# Machine-learning estimates for real and hypothetical materials (not first-principles results)

| compound | symmetry | system | method | remark | result |
|---|---|---|---|---|---|
| palladium dioxide | Pnnm | oxygen self-interstitial (O<sub>i</sub>), growth conditions giving the lowest defect formation energy | ML-r2SCAN with HSE06 band edges | further charges may be stable | formation energy with the Fermi level at midgap 3.25 eV |
| Cu<sub>3</sub>BaAs<sub>2</sub> | C2/m | - | ML-r2SCAN | - | intrinsic resistivity at 300 K 52 uOhm cm |
| Sr7RhRu8F48 | P1 | - | ML-r2SCAN | - | electron effective mass m* 32 m_e |
| junction between In<sub>0.3125</sub>Ga<sub>0.6875</sub>As<sub>0.125</sub>Sb<sub>0.875</sub> and Al<sub>0.25</sub>Ga<sub>0.75</sub>As<sub>0.0625</sub>Sb<sub>0.9375</sub> (substrate: InAs(001)) | - | - | ML-HSE06 with spin–orbit coupling | this method failed a lab check | valence band offset (In<sub>0.3125</sub>Ga<sub>0.6875</sub>As<sub>0.125</sub>Sb<sub>0.875</sub> relative to Al<sub>0.25</sub>Ga<sub>0.75</sub>As<sub>0.0625</sub>Sb<sub>0.9375</sub>) 0.17 eV |
| Pd<sub>8</sub>Hg<sub>6</sub>Ni<sub>11</sub>AlMg<sub>3</sub> | Pm | - | ML-r2SCAN | - | shear elastic modulus 37.8 GPa |
| trigonal BeF<sub>2</sub> (10-10) grown on hexagonal CdSe (11-20) | - | - | ML-r2SCAN+rVV10 with HSE06 band edges | - | valence band offset (BeF<sub>2</sub> relative to CdSe) -5.35 eV |
| Nd2V2GaSb | P1 | neutral V vacancy, V-rich | ML-r2SCAN | - | ΔE<sub>f</sub> 1.05 eV |
| ZrY<sub>2</sub>SiP<sub>2</sub>O<sub>12</sub> | Cmmm | - | ML-r2SCAN+rVV10 | - | K<sub>0</sub> 204 GPa |
| Sc<sub>2</sub>Ti<sub>2</sub>CBi<sub>2</sub> | I4/mmm | - | ML-r2SCAN | - | intrinsic resistivity at 300 K 91 uOhm cm |
| Cr<sub>3</sub>Cu<sub>3</sub>O<sub>8</sub> | R-3m | (0001) facet | ML-r2SCAN+rVV10 | - | surface formation energy 1.45 J m-2 |
| GaAg<sub>2</sub>V | P4/mmm | - | ML-r2SCAN | - | shear elastic modulus 40.5 GPa |
| BiLi<sub>4</sub>Rb<sub>2</sub>Sb | Pmm2 | - | ML-r2SCAN+rVV10 | - | heat of formation -0.63 eV/atom |
| C2S | Pnma | (211) facet, from the bulk band edges | ML-HSE06 | - | VBM depth below vacuum 6.61 eV |
| amorphous Ba<sub>0.9</sub>Sc<sub>0.1</sub>O<sub>1.05</sub>/InGaAs<sub>2</sub> | - | - | ML-r2SCAN with hybrid band edges | a learned potential made the glass; this method failed a lab check | conduction band offset (barrier for electrons) 1.87 eV |
| RbClF<sub>2</sub> | R-3m | - | ML-r2SCAN | - | electron effective mass m* 1.36 m_e |
| vanadium | Pm-3n | isolated Si impurity | ML-r2SCAN | - | heat of solution ΔH<sub>sol</sub> from the pure element -1.68 eV |